{"formula": "In0.4375Al0.4375Ga0.125As/Zn0.875Mg0.125S0.1875Se0.8125 heterojunction grown on GaAs(001)", "xc": "ML-HSE06 + spin-orbit coupling", "remark": "this method failed a lab check", "VBM of In0.4375Al0.4375Ga0.125As relative to Zn0.875Mg0.125S0.1875Se0.8125 [eV]": 1.04}
{"formula": "La2GaRh2In3", "sg": "Cm", "xc": "ML-r2SCAN meta-GGA", "predicted E_gap [eV]": 0.00}
{"formula": "OsGa3", "sg": "P42/mnm", "case": "(103) face", "xc": "ML-RPBE", "RPBE E_ad(CH3) [eV]": 0.53}
{"formula": "interface between NiSi2 and Ge(111)", "xc": "ML-r²SCAN with HSE06 band edges", "remark": "this method failed a lab check", "Schottky barrier height for electrons [eV]": 0.61}
{"formula": "PdTe2(0001) deposited on GeSb2Te4(0001)", "xc": "ML-r²SCAN+rVV10", "remark": "this method failed a lab check", "interfacial work of separation [J/m2]": 0.36}
{"formula": "amorphous Sn67Si20Ge13 oxide", "xc": "ML-r²SCAN with HSE06's shift", "remark": "a learned potential made the glass; this method failed a lab check", "predicted optical band gap E_g from the Tauc plot [eV]": 2.81}
{"formula": "Ca4Al2Si2O11", "sg": "R-3c", "xc": "ML-r2SCAN meta-GGA", "remark": "without LO-TO splitting", "top zone-centre optical mode [cm^-1]": 1026}
{"formula": "PdPtIn2", "sg": "P-3m1", "case": "(01-15) face", "xc": "ML-r2SCAN meta-GGA", "work function Φ [eV]": 4.31}
{"formula": "Ba3BN3", "sg": "P4/mmm", "case": "(110) face, from the bulk band edges", "xc": "ML-r2SCAN meta-GGA", "VBM depth below vacuum [eV]": 1.97}
{"formula": "Fm-3m ScS(100) on F-43m CdSe(110)", "xc": "ML-r²SCAN+rVV10", "remark": "this method failed a lab check", "interfacial work of separation [J/m2]": 0.65}
{"formula": "Rh3Sn", "sg": "R-3m", "case": "Sn and Rh on each other's sites, charge: 0", "xc": "ML-r2SCAN meta-GGA", "energy cost of swapping two nearby atoms [eV]": 1.54}
{"formula": "Ba5La10Sm6Cu3", "sg": "P6422", "xc": "ML-r2SCAN meta-GGA", "formation energy per atom [eV atom⁻¹]": 0.01}
{"formula": "K2CaCdP2", "sg": "Ibam", "case": "(123) surface", "xc": "ML-r²SCAN+rVV10", "VBM depth below vacuum [eV]": 2.89}
{"formula": "MgSb3", "sg": "P-1", "xc": "ML-r²SCAN+rVV10", "Drude plasma energy ħΩ_p [eV]": 1.43}
{"formula": "amorphous scandium titanium yttrium oxide (Sc0.49Ti0.33Y0.18O1.665)", "xc": "ML-r²SCAN with HSE06's shift", "remark": "a learned potential made the glass; this method failed a lab check", "predicted optical band gap E_g from the Tauc plot [eV]": 4.47}
{"formula": "SiGe (Ge content 71.875%)/In0.4375Al0.0625Ga0.5As heterojunction grown on Si0.875Ge0.125(001)", "xc": "ML-HSE06 + spin-orbit coupling", "remark": "this method failed a lab check", "CBM of In0.4375Al0.0625Ga0.5As relative to Si0.28125Ge0.71875 [eV]": -0.15}